Rough figures, taken from calculations and perturbed at random

formula & symmetry & case & theory & remark & result \\
\hline
HfZrO4 & Pc & Al on Hf's site next to Y on Zr's site, an ordered alloy & approximate HSE & the host may rearrange around Al_Hf–Y_Zr(0) & binding energy (positive if they attract) (Al_Hf(0) + Y_Zr(0) → Al_Hf–Y_Zr(0)) 0.89 eV \\
4H-silicon carbide & - & Ga substituting for Si complexed with Mg substituting for Si & approximate HSE & - & binding energy (positive if they attract) (Ga_Si(-1) + Mg_Si(-1) → Ga_Si–Mg_Si(-2)) -0.23 eV \\
m-hafnium oxide & - & Mg substituting for Hf complexed with Mg substituting for Hf & approximate HSE & the host may rearrange around Mg_Hf–Mg_Hf(0) & binding energy (positive if they attract) (Mg_Hf(0) + Mg_Hf(0) → Mg_Hf–Mg_Hf(0)) 0.59 eV \\
α-gallium nitride & - & Cd substituting for Ga complexed with Sn substituting for Ga & approximate HSE & - & binding energy (positive if they attract) (Fermi level at the conduction band's bottom) 0.36 eV \\